Estimates from a network trained on simulations.

TiNi2Zn (P4/mmm) by ML-r2SCAN meta-GGA → Im ε_inter at ħω = 5 eV 8.12
InMo6O8 (R-3) by ML-r2SCAN meta-GGA → Im ε_inter at ħω = 5 eV 7.85
Na6TaAl6Pt3W8 (Pm) by ML-r2SCAN meta-GGA → Im ε_inter at ħω = 5 eV 7.99
Mg2Pd3Ni2 (Cmmm) by ML-r2SCAN meta-GGA → Im ε_inter at ħω = 5 eV 5.21
platinum monogermanide (P213) by ML-r2SCAN meta-GGA → Im ε_inter at ħω = 5 eV 9.8
tungsten mononitride (Pnma) by ML-r2SCAN meta-GGA → Im ε_inter at ħω = 5 eV 11.5
Sc4FeGeO (Cmcm) by ML-r2SCAN meta-GGA → Im ε_inter at ħω = 5 eV 7.26
Ti6C5O (C2/m) by ML-r2SCAN meta-GGA → Im ε_inter at ħω = 5 eV 10.8
Pd7Ga2 (P-31m) by ML-r2SCAN meta-GGA → Im ε_inter at ħω = 5 eV 5.70
ordered Zr2Sn0.5Ge0.5 (P4/mcc) by ML-r2SCAN meta-GGA → Im ε_inter at ħω = 5 eV 9.8
Ba2Ag6In (P-3m1) by ML-r2SCAN meta-GGA → Im ε_inter at ħω = 5 eV 4.27
Au6AlGe (Cm) by ML-r2SCAN meta-GGA → Im ε_inter at ħω = 5 eV 5.28